CsRb$_{2}$Ge$_{2}$Cl$_{7}$ (space group C2/m) was studied in ML-r2SCAN+rVV10 shifted to the HSE06 gap, where its long-wavelength limit of the optical refractive index n$_{∞}$ equals 1.95.

Rb$_{7}$O$_{2}$Br$_{3}$ (space group I4/mmm) was studied in ML-r2SCAN shifted to the HSE06 gap, where its long-wavelength limit of the optical refractive index n$_{∞}$ equals 1.65.

Bi$_{2}$MoAlO$_{6}$ (space group P1) was studied in ML-r2SCAN+U shifted to the HSE06 gap, where its long-wavelength limit of the optical refractive index n$_{∞}$ equals 2.48.

CeHOI (space group R3m) was studied in ML-r2SCAN+rVV10 shifted to the HSE06 gap, where its long-wavelength limit of the optical refractive index n$_{∞}$ equals 2.48.

Within ML-r2SCAN+U shifted to the HSE06 gap, MnGeF$_{4}$ (space group Pmn2$_{1}$) is found to have a long-wavelength limit of the optical refractive index n$_{∞}$ of 1.62.

Within ML-r2SCAN shifted to the HSE06 gap, LaAuSnS$_{3}$ (space group Pnma) is found to have a long-wavelength limit of the optical refractive index n$_{∞}$ of 3.12.

Within ML-r2SCAN+rVV10 shifted to the HSE06 gap, Ca$_{3}$GeI$_{2}$ (space group Fddd) is found to have a long-wavelength limit of the optical refractive index n$_{∞}$ of 2.70.

Within ML-r2SCAN shifted to the HSE06 gap, K$_{2}$Co$_{2}$CO$_{6}$ (space group C2/m) is found to have a long-wavelength limit of the optical refractive index n$_{∞}$ of 1.89.

1:2 ordered perovskite Ba$_{3}$NiNb$_{2}$O$_{9}$ was studied in ML-r2SCAN+U shifted to the HSE06 gap, where its long-wavelength limit of the optical refractive index n$_{∞}$ equals 2.15.

Ba3V4O13 (space group P1) was studied in ML-r2SCAN shifted to the HSE06 gap, where its long-wavelength limit of the optical refractive index n$_{∞}$ equals 1.95.

Within ML-r2SCAN shifted to the HSE06 gap+SOC, Na$_{6}$MgI$_{8}$ (space group Fm$\bar{3}$m) is found to have a long-wavelength limit of the optical refractive index n$_{∞}$ of 1.86.

Cs$_{2}$K$_{3}$NaZn$_{6}$As$_{6}$ (space group Pmn2$_{1}$) was studied in ML-r2SCAN+rVV10 shifted to the HSE06 gap, where its long-wavelength limit of the optical refractive index n$_{∞}$ equals 2.93.

Within ML-r2SCAN shifted to the HSE06 gap, V$_{4}$ZnAg$_{2}$As$_{4}$O$_{23}$ (space group Cm) is found to have a long-wavelength limit of the optical refractive index n$_{∞}$ of 2.25.

Within ML-r2SCAN shifted to the HSE06 gap, RbAc(CO3)2 (space group Pmc21) is found to have a long-wavelength limit of the optical refractive index n$_{∞}$ of 1.64.

Within ML-r2SCAN shifted to the HSE06 gap, ordered K$_{0.5}$Na$_{0.5}$B$_{6}$H$_{6}$ (space group P1) is found to have a long-wavelength limit of the optical refractive index n$_{∞}$ of 1.70.

Cs$_{3}$Lu$_{4}$Tl$_{3}$Ga$_{2}$Br$_{24}$ (space group C2/m) was studied in ML-r2SCAN+rVV10 shifted to the HSE06 gap, where its long-wavelength limit of the optical refractive index n$_{∞}$ equals 1.89.

Within ML-r2SCAN shifted to the HSE06 gap, Ca$_{4}$RuIr$_{2}$O$_{10}$ (space group Cmc2$_{1}$) is found to have a long-wavelength limit of the optical refractive index n$_{∞}$ of 2.91.

MgZn$_{2}$Se$_{2}$S (space group Cmc2$_{1}$) was studied in ML-r2SCAN+rVV10 shifted to the HSE06 gap, where its long-wavelength limit of the optical refractive index n$_{∞}$ equals 2.27.

Within ML-r2SCAN+rVV10 shifted to the HSE06 gap, Rb$_{2}$Nb$_{3}$Br$_{9}$ (space group C2/m) is found to have a long-wavelength limit of the optical refractive index n$_{∞}$ of 2.31.

Within ML-r2SCAN+rVV10 shifted to the HSE06 gap, Rb3Se2S (space group P-62m) is found to have a long-wavelength limit of the optical refractive index n$_{∞}$ of 1.84.

Within ML-r2SCAN shifted to the HSE06 gap, Hf7Be2Hg2S16 (space group P3c1) is found to have a long-wavelength limit of the optical refractive index n$_{∞}$ of 2.95.

CaCoGeF$_{7}$ (space group P$\bar{1}$) was studied in ML-r2SCAN+U+rVV10 shifted to the HSE06 gap, where its long-wavelength limit of the optical refractive index n$_{∞}$ equals 1.504.

Within ML-r2SCAN shifted to the HSE06 gap, Rb$_{2}$ClF$_{6}$ (space group I4/mmm) is found to have a long-wavelength limit of the optical refractive index n$_{∞}$ of 1.66.

K₂UCl₆ (space group P1̄) was studied in ML-r2SCAN+U shifted to the HSE06 gap, where its long-wavelength limit of the optical refractive index n$_{∞}$ equals 1.66.

Sc$_{2}$IrF$_{12}$ (space group P1) was studied in ML-r2SCAN+U shifted to the HSE06 gap, where its long-wavelength limit of the optical refractive index n$_{∞}$ equals 1.70.

Within ML-r2SCAN+rVV10 shifted to the HSE06 gap, LiCa$_{3}$YMg$_{3}$S$_{8}$ (space group R$\bar{3}$m) is found to have a long-wavelength limit of the optical refractive index n$_{∞}$ of 2.21.

LaAgTa$_{2}$O$_{7}$ (space group Imma) was studied in ML-r2SCAN shifted to the HSE06 gap, where its long-wavelength limit of the optical refractive index n$_{∞}$ equals 2.11.

Within ML-r2SCAN shifted to the HSE06 gap, YGaO$_{3}$ (space group Pnma) is found to have a long-wavelength limit of the optical refractive index n$_{∞}$ of 1.96.

Ba$_{2}$B$_{2}$O$_{5}$ (space group P$\bar{1}$) was studied in ML-r2SCAN+U shifted to the HSE06 gap, where its long-wavelength limit of the optical refractive index n$_{∞}$ equals 1.67.

Within ML-r2SCAN shifted to the HSE06 gap, Ba3CaAl2Se9 (space group Immm) is found to have a long-wavelength limit of the optical refractive index n$_{∞}$ of 2.42.

Within ML-r2SCAN+rVV10 shifted to the HSE06 gap, In2Li2PaS4 (space group C2/m) is found to have a long-wavelength limit of the optical refractive index n$_{∞}$ of 2.51.

Ba3Sn3S4Br4 (space group P1) was studied in ML-r2SCAN+rVV10 shifted to the HSE06 gap, where its long-wavelength limit of the optical refractive index n$_{∞}$ equals 2.39.